Surrogate-model predictions

## CaSO4 (001)/LiO (0001) stack
surrogate r²SCAN+rVV10 results
work of interfacial separation: 0.47 J/m^2

## Si (111)/KBr (110) stack
surrogate r²SCAN+rVV10 results
work of interfacial separation: 0.63 J/m^2

## ZrRu (110)/LaCuO2 (01-12) stack
surrogate r²SCAN+rVV10 results
remark: this method failed a lab check: work of separation
work of interfacial separation: 1.86 J/m^2

## TiW (100) [bcc (100)]/Pt (110) stack
surrogate r²SCAN+rVV10 results
work of interfacial separation: 6.04 J/m^2

## La2SiO5 (100) (X1 oxyorthosilicate type) covered by Pb (001)
surrogate r²SCAN+rVV10 results
remark: this method failed a lab check: a work of adhesion's change between two substrates
work of separation (WoS): 0.57 J/m^2

## I4/mmm TiH2(101) on P6422 TaSi2(0001)
surrogate r²SCAN+rVV10 results
work of interfacial separation: 2.87 J/m^2

## Pnma Co2Si(001) on I4/mmm In(101)
surrogate r²SCAN+rVV10 results
work of interfacial separation: 2.36 J/m^2

## CrB (111)/Ba2NF (01-12) stack
surrogate r²SCAN+rVV10 results
remark: this method failed a lab check: work of separation
work of interfacial separation: 0.89 J/m^2

## I4/mcm CoSn2(101) on P63/mmc Mg(10-11)
surrogate r²SCAN+rVV10 results
work of interfacial separation: 1.39 J/m^2

## Pt (100)/W2B (211) stack
surrogate r²SCAN+rVV10 results
work of interfacial separation: 5.37 J/m^2

## SrRuO3 (010)/VN (100) stack
surrogate r²SCAN+rVV10 results
work of interfacial separation: 4.24 J/m^2

## Po (100)/Pt2Si (101) stack
surrogate r²SCAN+rVV10 results
work of interfacial separation: 1.42 J/m^2

## RhSi (001) (FeSi type) covered by CuAu (101)
surrogate r²SCAN+rVV10 results
remark: this method has passed no lab check, and failed one on pairs that react
work of separation (WoS): 2.52 J/m^2

## Ta2B (001)/Cr (100) stack
surrogate r²SCAN+rVV10 results
work of interfacial separation: 4.21 J/m^2

## LaMg3 (110)/cubic CdS (110) stack
surrogate r²SCAN+rVV10 results
remark: this method failed a lab check: work of separation
work of interfacial separation: 1.61 J/m^2

## V2GaC (0001)/Mo (110) stack
surrogate r²SCAN+rVV10 results
work of interfacial separation: 5.83 J/m^2